Machine-learning estimates, not calculations

Pt(100) (Fm-3m) covered by Mo2N(001) (I4_1/amd)
functional: ML-r²SCAN+rVV10
separation work: 4.3 J/m²

P63/mmc Ru(0001) on P-3m1 CaCd2As2(0001)
functional: ML-r²SCAN+rVV10
remark: this method failed a lab check: work of separation
separation work: 2 J/m²

P21/c SrBiO3(10-1) on R-3m RbTmO2(10-14)
functional: ML-r²SCAN+rVV10
separation work: 0.9 J/m²

Pt(100) (Fm-3m) covered by Pd2B(110) (Pnnm)
functional: ML-r²SCAN+rVV10
separation work: 3.6 J/m²

BaMg2Bi2(0001) (P-3m1) covered by CuAl2(110) (I4/mcm)
functional: ML-r²SCAN+rVV10
remark: this method failed a lab check: work of separation
separation work: 1.4 J/m²

Ba3SiO5(110) (I4/mcm) covered by Ti(0001) (P6_3/mmc)
functional: ML-r²SCAN+rVV10
remark: this method failed a lab check: work of separation
separation work: 2 J/m²

PbF2(111) (Fm-3m) covered by TiC(100) (Fm-3m)
functional: ML-r²SCAN+rVV10
remark: this method failed a lab check: work of separation
separation work: 0.8 J/m²

I4/mmm HfH2(112) on Fm-3m Pt(100)
functional: ML-r²SCAN+rVV10
separation work: 4.4 J/m²

ZnCN2(110) (I-42d) covered by Mo(110) (Im-3m)
functional: ML-r²SCAN+rVV10
remark: this method failed a lab check: work of separation
separation work: 1.5 J/m²

BaMg2P2(10-11) (P-3m1) covered by Sn(110) (I4_1/amd)
functional: ML-r²SCAN+rVV10
remark: this method failed a lab check: work of separation
separation work: 0.8 J/m²

CuI(100) (F-43m) covered by Al(111) (Fm-3m)
functional: ML-r²SCAN+rVV10
remark: this method failed a lab check: work of separation
separation work: 0.7 J/m²

Im-3m Na(110) on R-3 CrGeTe3(0001)
functional: ML-r²SCAN+rVV10
remark: this method failed a lab check: work of separation
separation work: 0.7 J/m²

Pnma Co2Si(100) on P63mc CdSe(11-20)
functional: ML-r²SCAN+rVV10
remark: this method failed a lab check: work of separation
separation work: 1.9 J/m²

Au(001) on a Nb-terminated NbB2(0001) substrate
functional: ML-r²SCAN+rVV10
remark: this method has passed no lab check, and failed one on pairs that react
ideal work of separation (W_sep): 4.3 J/m²

Pnma PtSi(100) on P6/mmm YSi2(11-20)
functional: ML-r²SCAN+rVV10
separation work: 2.1 J/m²

BiCuS2(100) (Pnma) covered by NiAl(110) (Pm-3m)
functional: ML-r²SCAN+rVV10
remark: this method failed a lab check: work of separation
separation work: 1.5 J/m²

Fm-3m Co(111) on P-3m1 MgAl2C2(10-11)
functional: ML-r²SCAN+rVV10
remark: this method failed a lab check: work of separation
separation work: 1.6 J/m²

I4/mcm Zr2Si(101) on P6/mmm YSi2(11-20)
functional: ML-r²SCAN+rVV10
separation work: 2.6 J/m²

KAgO(101) (I4/mmm) covered by Ta5Si3(101) (I4/mcm)
functional: ML-r²SCAN+rVV10
remark: this method failed a lab check: work of separation
separation work: 2 J/m²

Pb(100) (Fm-3m) covered by Nb4O5(100) (P4_2/nmc)
functional: ML-r²SCAN+rVV10
separation work: 1.7 J/m²

CaMg2Sb2(0001) (P-3m1) covered by HfTe2(0001) (P-3m1)
functional: ML-r²SCAN+rVV10
remark: this method failed a lab check: work of separation
separation work: 0.4 J/m²

Rh(111) on a WB(110) substrate
functional: ML-r²SCAN+rVV10
remark: this method has passed no lab check, and failed one on pairs that react
ideal work of separation (W_sep): 4.7 J/m²

Ca3GeO(121) (Imma) covered by PtGe2(101) (Pnnm)
functional: ML-r²SCAN+rVV10
remark: this method failed a lab check: work of separation
separation work: 1.5 J/m²

Sc2C(01-11) (P-3m1) covered by Nb5B6(010) (Cmmm)
functional: ML-r²SCAN+rVV10
separation work: 4.3 J/m²

Ti(0001) (P6_3/mmc) covered by TiIr3(100) (Pm-3m)
functional: ML-r²SCAN+rVV10
separation work: 6.7 J/m²

ZrRh3(100) (Pm-3m) covered by Nb3Ge(100) (Pm-3n)
functional: ML-r²SCAN+rVV10
separation work: 5.4 J/m²

Im-3m Mo(110) on Cmcm HfTe5(010)
functional: ML-r²SCAN+rVV10
separation work: 1.7 J/m²

TmMg(100) (Pm-3m) covered by Ti(10-10) (P6_3/mmc)
functional: ML-r²SCAN+rVV10
separation work: 2.9 J/m²

La(001) on a polar orthorhombic hafnia-structured ZrO2(210) substrate
functional: ML-r²SCAN+rVV10
remark: this method failed a lab check: a work of adhesion's change between two substrates
ideal work of separation (W_sep): 1.7 J/m²

IrF3(01-12) (R-3c) covered by LaTaO4(001) (P2_1/c)
functional: ML-r²SCAN+rVV10
separation work: 1.3 J/m²

NaMgF3(010) (Pnma) covered by HfH2(101) (I4/mmm)
functional: ML-r²SCAN+rVV10
remark: this method failed a lab check: work of separation
separation work: 0.7 J/m²

Fm-3m PrH2(110) on P42/mnm MnF2(110)
functional: ML-r²SCAN+rVV10
remark: this method failed a lab check: work of separation
separation work: 1.4 J/m²